- non-crystalline S48Si31As21: ML-hybrid DFT (HSE06) (remark: a learned potential made the glass) predicted band gap (tail states excluded) 2.91 eV
- BaLaMg4Ga4Rh2 (I4mm, tetragonal): ML-revTPSS predicted band-gap energy 0.00 eV
- Pb3Br4F8 (C2221): ML-r²SCAN and r²SCAN+rVV10 ε_∞ 4.34
- Cs2HgPdF6 (I4/mmm, tetragonal): ML-DFT (r2SCAN) effective mass of a hole (m*_h) 1.77 m₀
- Nb2Te5(11-21) slab (P6/mmm, hexagonal): ML-r²SCAN+rVV10 surface formation energy 0.30 J m-2
- Ba7Ge4Te5 (Pm, monoclinic): ML-DFT (r2SCAN) m_e* 0.77 m₀
- junction between CdSTe (Te content 81.25%) and MgTe (substrate: CdTe(001)): ML-HSE06+SOC (remark: this method failed a lab check) electron barrier from CdS0.1875Te0.8125 into MgTe 1.26 eV
- Re12Te2O11S11 (C2/c, monoclinic): ML-DFT (r2SCAN) high-frequency dielectric constant ε_∞ (r2SCAN) 8.6
- MgHg3S4 (P-43m, cubic), H in an interstitial position (H_i): ML-r²SCAN+rVV10 with HSE06 band edges (remark: further charges may be stable) charge-state transition level (1+/0) referenced to the VBM 1.35 eV
- CsTl2F7 (Cmmm): ML-DFT (r2SCAN) effective mass of a hole (m*_h) 4.5 m₀
- Ba2Ir2BiSb (P-6m2, hexagonal): ML-r²SCAN+rVV10 shear elastic modulus 22.8 GPa
- MgPd5In2 (I4/mmm, tetragonal): ML-DFT (r2SCAN) intraband plasma frequency 5.50 eV
- Zr3Ni3N2(1 0 -1) slab (P21, monoclinic): ML-DFT (r2SCAN) surface formation energy 1.88 J m-2
- ZrO2(1 1 1) slab (Pa-3, cubic): ML-DFT (r2SCAN) surface formation energy 1.07 J m-2
- CdCuO2(1 1 1) slab (Cmcm, orthorhombic), from the bulk band edges: ML-hybrid DFT (HSE06) valence band maximum below the vacuum level 5.81 eV
- Fm-3m BaF2(111)/P-3m1 Mg3Sb2(10-11): ML-r²SCAN+rVV10 with HSE06 band edges hole barrier from BaF2 into Mg3Sb2 -6.36 eV
- Zr2Nb2P3C (Pca21, orthorhombic): ML-DFT-PBEsol intrinsic resistivity at 300 K 49 micro-ohm cm
- Ac2IrS (Fmm2, orthorhombic): ML-r²SCAN+rVV10 intraband plasma frequency 2.86 eV
- junction between PbTiO3 and BaTiO3 (substrate: SrZr0.75Ti0.25O3(001)): an ML model of a dielectric-dependent hybrid+SOC (remark: this method failed a lab check) electron barrier from PbTiO3 into BaTiO3 0.02 eV
- amorphous Nb84Zr16 oxide: ML-r²SCAN+rVV10 (remark: a learned potential made the glass) modulus of elasticity in tension 74 GPa
- a-SiO2/(Ba,Sr)O_x/a-HfO2 (interlayer with Ba:Sr = 50:50 and 10.9×10¹⁴ cations cm⁻²): ML-DFT (r2SCAN) (remark: a learned potential made the glass; this method failed a lab check; the HfO2 is largely crystalline) V_t shift -1.289 V
- technetium in tungsten at 800 K: ML-DFT (r2SCAN) Gibbs free energy of grain boundary segregation -0.59 eV
- CsNdMnSe3 (P1, triclinic): ML-r²SCAN+rVV10 and HSE06 ε(0) 10.1
- In0.375Ga0.625Sb/In0.6875Al0.3125Sb on InAs(110): ML-HSE06+SOC (remark: this method failed a lab check) electron barrier from In0.375Ga0.625Sb into In0.6875Al0.3125Sb 0.15 eV